Every entry in this file is a machine-learned estimate of what the listed functional would return, not a calculated or measured result. Some random noise has been added.

Result for the Ir(111)-on-spinel-type ZnAl2O4(001) interface carrying 3.1e14 F atoms per square centimetre (remark: this method failed a lab check: a work of adhesion's change between two substrates), ML-predicted r2SCAN+rVV10 level, film-substrate work of separation (including relaxation, with the impurity remaining on the surface where it is more stable): 0.78 J/m2.
The ML-predicted r2SCAN prediction for the solute segregation energy (energy with the dopant at its preferred interface site less that with it in the semiconductor) of an interstitial Fe atom in the interfacial region of Nb/Ge(001) (remark: an idealized interface) is -2.6 eV.
The ML-predicted r2SCAN+rVV10 prediction for the relaxed work of separation of Sn(100) deposited over 0.86 ML of O on Fe2P-type Pd2Si(10-11) (remark: this method has passed no lab check, and failed one on pairs that react) is 1.7 J/m2.
For a Co interstitial neighboring a W interstitial (Co(i)–W(i)) in diamond-cubic Ge (Fd-3m), the ML-predicted HSE06 pair binding energy (positive = bound) for neutral pair from neutral constituents is about 1.0 eV.
Density functional theory with ML-predicted HSE06 puts the association energy (neutral defects, positive means attraction) for the Bi_Se–Li_Zn complex in cubic zinc selenide at about 0.71 eV.
Question: For W(110) in contact with aluminium diboride-type ScB2(10-11) across an interface containing O at 11.9 atoms per nm² (remark: not checked against measurements), what is the work of separation after relaxation in ML-predicted r2SCAN? Answer: 1.2 J/m2.
ML-predicted r2SCAN puts the bulk-to-interface transfer energy (dopant energy at the best interface site minus that in the semiconductor) for an extra Mo atom between lattice sites located at the SiGe(110)/Ti5Ge3 boundary (remark: an idealized interface) at -1.5 eV.
With ML-predicted HSE06, the binding energy (positive if they attract) (between neutral defects) for the Zn$_\text{Ge}$–Cl$_\text{i}$ pair in diamond-cubic germanium is 1.3 eV.
In the case of the O_{Si}–Fe_{i} complex in diamond cubic Si, the pairing energy for neutral defects (isolated defects minus complex) from ML-predicted HSE06 is about 1.83 eV.
Using ML-predicted r2SCAN, we find that the segregation energy (best interface site versus semiconductor bulk, negative values favour pile-up) for Al on the Si sublattice located at the SiGe(110)/Ba boundary (remark: an idealized interface) is -0.7 eV.
With ML-predicted HSE06, the binding energy for neutral pair from neutral constituents (positive = bound) for the Cr–Cu complex (CrSi–CuSi) in Si-I is 0.7 eV.
